Surrogate-model predictions

Formula, Method, Remark, Result
germanium dioxide (100) (P42/mnm)/NbRuSb(100) (F-43m) junction, surrogate r2SCAN+rVV10, -, work of interfacial separation 1.7 J m⁻²
Y3Ge5(010) (Fdd2)/scandium monogermanide (111) (Cmcm) junction, surrogate r2SCAN+rVV10, -, work of interfacial separation 1.5 J m⁻²
MgAu(111) (Pm-3m)/yttrium orthosilicate (11-1) (C2/c) junction, surrogate r2SCAN+rVV10, this method failed a lab check: work of separation, work of interfacial separation 1.4 J m⁻²
Ta2GaC(0001) (P63/mmc)/strontium pyroborate (100) (P21/c) junction, surrogate r2SCAN+rVV10, this method failed a lab check: work of separation, work of interfacial separation 1.2 J m⁻²
TmTl(100) (Pm-3m)/iridium triarsenide (100) (Im-3) junction, surrogate r2SCAN+rVV10, this method failed a lab check: work of separation, work of interfacial separation 3.1 J m⁻²
YRh2(100) (Fd-3m)/calcium tungstate (001) (I41/a) junction, surrogate r2SCAN+rVV10, this method failed a lab check: work of separation, work of interfacial separation 1.6 J m⁻²
Cu6Sn5(001) (C2/c)/SrCeN2(10-14) (R-3m) junction, surrogate r2SCAN+rVV10, this method failed a lab check: work of separation, work of interfacial separation 1.5 J m⁻²
R-3 La4Ti3O12(0001) on I-42d AgInTe2(001), surrogate r2SCAN+rVV10, -, work of interfacial separation 0.4 J m⁻²
TiRu(100) (Pm-3m)/boron oxide (01-11) (P3121) junction, surrogate r2SCAN+rVV10, this method failed a lab check: work of separation, work of interfacial separation 1.4 J m⁻²
magnesium antimonide (0001) (P-3m1)/antimony selenide (100) (Pnma) junction, surrogate r2SCAN+rVV10, -, work of interfacial separation 0.4 J m⁻²
Pm-3m TmAu(111) on P-6m2 WC(10-11), surrogate r2SCAN+rVV10, -, work of interfacial separation 3.2 J m⁻²
cesium fluoride (110) (Fm-3m)/copper indium diselenide (110) (I-42d) junction, surrogate r2SCAN+rVV10, -, work of interfacial separation 0.7 J m⁻²
Nb5Se4(110) (I4/m)/MnGa(001) (P4/mmm) junction, surrogate r2SCAN+rVV10, -, work of interfacial separation 2 J m⁻²
lead(111) on TiAl-terminated antiperovskite-type Ti3AlN(001), surrogate r2SCAN+rVV10, "this method has passed no lab check, and failed one on pairs that react", work of separation (WoS) 1.6 J m⁻²
La2Pd2O5(110) (P42/m)/praseodymium aluminate (0001) (R-3c) junction, surrogate r2SCAN+rVV10, -, work of interfacial separation 1.8 J m⁻²
hafnium nitride (100) (Fm-3m)/indium(110) (I4/mmm) junction, surrogate r2SCAN+rVV10, -, work of interfacial separation 1.4 J m⁻²
Fm-3m Al(110) on F-43m BAs(110), surrogate r2SCAN+rVV10, this method failed a lab check: work of separation, work of interfacial separation 1.7 J m⁻²
P42/mnm GeO2(100) on R-3m NaYS2(10-14), surrogate r2SCAN+rVV10, -, work of interfacial separation 0.4 J m⁻²
vanadium nitride (100) (Fm-3m)/Pt3Ge(101) (I4/mcm) junction, surrogate r2SCAN+rVV10, -, work of interfacial separation 1.9 J m⁻²
C2/m NbAs2(20-1) on P63/mmc Pm(0001), surrogate r2SCAN+rVV10, -, work of interfacial separation 2.9 J m⁻²
indium bismuthide (102) (P4/nmm)/arsenic telluride (201) (C2/m) junction, surrogate r2SCAN+rVV10, this method failed a lab check: work of separation, work of interfacial separation 0.3 J m⁻²
zinc telluride (110) (F-43m)/nickel titanate (0001) (R-3) junction, surrogate r2SCAN+rVV10, -, work of interfacial separation 0.7 J m⁻²
copper tantalum selenide (100) (P-43m)/zinc chromite (100) (Fd-3m) junction, surrogate r2SCAN+rVV10, -, work of interfacial separation 1.2 J m⁻²
P63/mmc La(0001) on P6/mmm BaAg5(10-10), surrogate r2SCAN+rVV10, -, work of interfacial separation 2.1 J m⁻²